Machine-learning estimates, not calculations

[ML-r²SCAN+rVV10] Co (0001) [P6₃/mmc] grown on TiS₂ (0001) [P-3m1] (remark: this method failed a lab check: work of separation): work of separation = 1.7 J m⁻²